Cu2CdSnTe2S2 [C2], (101) surface | ML-r2SCAN meta-GGA | γ_surf: 0.4 J/m^2
Sr3AlCNCl2 [Pnma], at 300 K | ML-r2SCAN meta-GGA | κ_lat without phonon-isotope scattering: 2.2 W/mK
Ga0.875In0.125As–In0.8125Al0.1875As0.9375P0.0625 heterointerface, pseudomorphic on InP(001) | ML-HSE06 + spin-orbit coupling (remark: this method failed a lab check) | valence band lineup (In0.125Ga0.875As measured from In0.8125Al0.1875As0.9375P0.0625): 0.2 eV
Ca3CrO6 [P1] | ML-r²SCAN+U | K0: 93 GPa